Values estimated by a neural network for real and hypothetical materials:

formula, symmetry, case, theory, remark, result
(10-1) F8Gd2Sr surface, C2/m, -, ML-r²SCAN, -, valence band maximum below the vacuum level 8.68 eV
Cu4Na2S3, C2/m, N-on-S substitution, ML-r2SCAN with HSE06 band edges, further charges may be stable, acceptor ionization energy (0/-) 0.07 eV
Ca2Cd15Mg3O20, I23, -, ML-r2SCAN+rVV10, -, E_form -1.70 eV per atom
R-3 CaSnF6(01-12) on Pm-3m LaAlO3(110), -, -, ML-r2SCAN+rVV10 with HSE06 band edges, -, VBO (CaSnF6 − LaAlO3) -3.89 eV
(100) ruthenium diselenide surface, P42/mnm, -, ML-GGA-PBEsol, -, work function Φ 5.18 eV
amorphous Si0.14S0.86, -, -, ML-r2SCAN+rVV10, a learned potential made the glass, elastic modulus 10.6 GPa
BBi8N4, Fd-3m, -, ML-r²SCAN, -, resistivity ρ at 300 K 90 μΩ cm
amorphous Zn64Ga28Zr8 oxide, -, -, ML-r²SCAN, a learned potential made the glass, static relative permittivity εr 13.4
AgIn3P2S2, P-4m2, "Pt-on-In substitution, in the growth limit that most favours this defect", ML-r2SCAN+rVV10 with HSE06 band edges, further charges may be stable, formation energy for EF in the middle of the band gap 3.04 eV
sodium chromium pyrophosphate, P1, -, ML-r²SCAN, -, effective mass of holes 7.9 m_0
AlGeLaPt, Cmcm, -, ML-r²SCAN, -, bulk modulus B 107 GPa
amorphous In0.59Sn0.27Ge0.14O1.705, -, -, ML-r2SCAN+rVV10, a learned potential made the glass, elastic modulus 108 GPa
I-42d CuInTe2(110) contacted by Pm-3m ScAl3(110), -, -, ML-r2SCAN+rVV10 with HSE06 band edges, this method failed a lab check, electron injection barrier 0.36 eV
a-SiO2/a-HfO2 heterostructure with a ternary oxide interlayer of 50 cation% Ag and 50 cation% Nd, -, -, ML-r²SCAN, a learned potential made the glass; this method failed a lab check; the HfO2 is largely crystalline, threshold voltage shift -0.855 V
CaGa7Sc16Si9, I-42m, -, ML-r²SCAN, -, estimated E_gap 0.00 eV
O4Sn2Ti, P42/mbc, In-on-Sn substitution, ML-HSE, further charges may be stable, acceptor ionization energy (0/-) 0.88 eV